Estimates, from a fitted model

For each compound: ML-estimated lattice constant a [Å]; ML-estimated thermal conductivity k [W/(cm K)]; ML-estimated volume per atom [Å³]
ThCr2Si2-type SmCo2Si2: 3.912 0.33 15.22
Cr-Fe-Pd compound CrFePd (Fm-3m, no. 225): 3.419 0.22 13.54
I4/mmm Rb2CaF4: 4.725 0.019 19.66
BaV2Cd3H2O10 (R-3m, no. 166): 6.41 0.017 13.10
Na2Ti2Nb2O (sodium titanium niobium oxide) (I4/mmm, no. 139): 4.430 0.065 17.75
NdPd3Si (neodymium palladium silicide) (Pm-3m, no. 221): 4.557 0.13 17.18
CeMo6O12 (cerium molybdenum oxide) (I4/m, no. 87): 8.39 0.056 11.52
Be2Cr Laves phase: 3.541 0.30 9.15
Bi0.33O4VY0.67 (I4_1/amd, no. 141): 7.51 0.034 13.68
B50C2 (P-4n2, no. 118): 6.68 0.53 7.37
Ta-Al-Fe compound TaAlFe2 (Fm-3m, no. 225): 5.949 0.19 12.91
Ta-Sn-Rh compound TaSnRh2 (Fm-3m, no. 225): 5.884 0.10 15.74
CuGa0.69Cr0.31O2 (copper gallium chromium oxide) (R-3m, no. 166): 3.114 0.039 11.16
Li-Pd-Pb compound Li2Pd2Pb (P4/mbm, no. 127): 6.94 0.42 16.37
YFeCuGe2 (yttrium iron copper germanide) (I4/mmm, no. 139): 4.066 0.13 16.58
ZnFeGe4O8 (Fd-3m, no. 227): 9.11 0.039 11.45
Na21Tl3Te12O16 (R-3c, no. 167): 8.46 0.010 22.0
Zr2Al0.67Bi0.33C (zirconium aluminum bismuth carbide) (P6_3/mmc, no. 194): 3.452 0.18 17.44
DyAl9Fe4Ge6 (dysprosium aluminum iron germanide) (P4_2/nmc, no. 137): 7.17 0.059 15.48
K4Be3P3BrO12 (P-43n, no. 218): 8.51 0.023 14.66
Rh15Tl2S15 (rhodium thallium sulfide) (Pm-3m, no. 221): 7.24 0.041 16.09
Fe-Au compound Fe0.59Au0.41 (Fm-3m, no. 225): 4.648 0.27 14.44
Mg3Ni0.5Co0.5Nb2O9 (P-3c1, no. 165): 5.324 0.028 10.67
F-43m GaTa1.6Nb2.4Se8: 10.16 0.013 21.5
Ti-Tl-Ru compound TiTlRu (P-62m, no. 189): 6.34 0.054 17.34
Ni7Mo6Cl2O18 (R-3, no. 148): 8.29 0.052 11.57
Hf3InN (hafnium indium nitride) (Pm-3m, no. 221): 4.460 0.10 17.46
CaCo3B2 (calcium cobalt boride) (P6/mmm, no. 191): 5.049 0.18 11.11
Ca-Rh compound Ca5Rh3 (P4/ncc, no. 130): 7.67 0.28 24.8
I4/mmm TbGa2Pd2: 4.230 0.21 18.06
R-3m Li3Sn2: 4.594 0.20 19.81
Li2Mg(SiO3)2 (R-3m, no. 166): 7.11 0.039 10.26